Estimates for ideal, clean interfaces

According to ML-estimated r2SCAN+rVV10, an Ag(100) (Fm-3m)/Ta2B(101) (I4/mcm) junction has a work of separation (WoS) of 2.95 J/m². At the ML-estimated r2SCAN+rVV10 level, Cmcm Hf3AlN(010) on P-31m CdAs2O6(10-11) (remark: this method failed a lab check: work of separation) shows a work of separation (WoS) of 4.68 J/m². At the ML-estimated r2SCAN+rVV10 level, a Na2Te(110) (Fm-3m)/ZrS3(001) (P21/m) junction shows a work of separation (WoS) of 0.28 J/m². According to ML-estimated r2SCAN+rVV10, a V2AlC(0001) (P63/mmc)/Bi2Te2S(0001) (R-3m) junction (remark: this method failed a lab check: work of separation) has a work of separation (WoS) of 1.73 J/m². According to ML-estimated r2SCAN+rVV10, Rh(001) on YB2(10−11) (remark: this method has passed no lab check, and failed one on pairs that react) has an interfacial cleavage energy of 4.44 J/m². According to ML-estimated r2SCAN+rVV10, a FePt(001) (P4/mmm)/NbAs(101) (I41md) junction has a work of separation (WoS) of 3.93 J/m². According to ML-estimated r2SCAN+rVV10, a Ni3S2(01-12) (R32)/SrRuO3(010) (Pnma) junction has a work of separation (WoS) of 2.57 J/m². According to ML-estimated r2SCAN+rVV10, an Ag3Sn(100) (Pmmn)/LaMg2(111) (Fd-3m) junction has a work of separation (WoS) of 2.07 J/m². According to ML-estimated r2SCAN+rVV10, Pm-3m KTaO3(110) on F-43m ZnS(110) has a work of separation (WoS) of 0.89 J/m². According to ML-estimated r2SCAN+rVV10, an InTe(111) (Fm-3m)/MgAl2C2(0001) (P-3m1) junction (remark: this method failed a lab check: work of separation) has a work of separation (WoS) of 0.65 J/m². At the ML-estimated r2SCAN+rVV10 level, a TaSe3(001) (P21/m)/AlInAs2(112) (P-4m2) [zincblende (110)] junction (remark: this method failed a lab check: work of separation) shows a work of separation (WoS) of 0.43 J/m². At the ML-estimated r2SCAN+rVV10 level, a W2C(010) (Pbcn)/Ta2O5(110) (C2/c) junction (remark: this method failed a lab check: work of separation) shows a work of separation (WoS) of 2.27 J/m². At the ML-estimated r2SCAN+rVV10 level, a NbAs(101) (I41md)/NbP(103) (I41md) junction shows a work of separation (WoS) of 2.21 J/m². At the ML-estimated r2SCAN+rVV10 level, a W(100) (Im-3m)/RhSi(100) (P213) junction shows a work of separation (WoS) of 4.52 J/m². At the ML-estimated r2SCAN+rVV10 level, a Cu(100) (Fm-3m)/RuIn3(001) (P42/mnm) junction (remark: this method failed a lab check: work of separation) shows a work of separation (WoS) of 2.23 J/m². At the ML-estimated r2SCAN+rVV10 level, a CoSi2(110) (Fm-3m)/Pd(100) (Fm-3m) junction shows a work of separation (WoS) of 4.32 J/m². At the ML-estimated r2SCAN+rVV10 level, Zr(0001) on RuO2(100) (remark: this method has passed no lab check, and failed one on pairs that react) shows an interfacial cleavage energy of 5.8 J/m². At the ML-estimated r2SCAN+rVV10 level, a TiSi(001) (Pnma)/MgI2(0001) (P-3m1) junction (remark: this method failed a lab check: work of separation) shows a work of separation (WoS) of 0.38 J/m². At the ML-estimated r2SCAN+rVV10 level, a PrMg2(100) (Fd-3m)/YAg(110) (Pm-3m) junction shows a work of separation (WoS) of 1.89 J/m². According to ML-estimated r2SCAN+rVV10, a Li(100) (Im-3m)/HfZrO4(001) (P21) [ferroelectric hafnia (100)] junction (remark: this method failed a lab check: work of separation) has a work of separation (WoS) of 1.73 J/m². At the ML-estimated r2SCAN+rVV10 level, a Pd20Te7(11-20) (R-3)/CdF2(111) (Fm-3m) junction (remark: this method failed a lab check: work of separation) shows a work of separation (WoS) of 0.59 J/m². At the ML-estimated r2SCAN+rVV10 level, Sr(001) on O-ended PtCoO2(0001) (delafossite structure) (remark: this method has passed no lab check, and failed one on pairs that react) shows an interfacial cleavage energy of 4.38 J/m². At the ML-estimated r2SCAN+rVV10 level, Pd(111) on Hf-ended SrHfO3(010) (orthorhombic perovskite structure) (remark: this method failed a lab check: a work of adhesion's change between two substrates) shows an interfacial cleavage energy of 1.47 J/m². According to ML-estimated r2SCAN+rVV10, a Cu2GeTe3(121) (Imm2)/MgF2(101) (P42/mnm) junction (remark: this method failed a lab check: work of separation) has a work of separation (WoS) of 0.33 J/m².